ML-r2SCAN+U predicts that Mg$_{5}$Sc$_{2}$O$_{8}$ (R3m, rhombohedral) has a bulk elastic modulus of 152 GPa.
ML-r2SCAN predicts that the Na$_{3}$Cd$_{14}$Cu$_{3}$Pt$_{4}$F$_{4}$ (001) surface (C2/m, monoclinic) has an E$_{vac}$ − E$_{F}$ of 3.52 eV.
ML-r2SCAN+rVV10 predicts that amorphous In46Ga27Sn20Zn7 oxide (remark: a learned potential made the glass) has a Young's modulus of 114 GPa.
ML-DD-RSH-CAM gives P vacancy in Zn3P2 (Ia-3) (remark: further charges may be stable) an ε(+/0) − E$_{v}$ of 0.86 eV.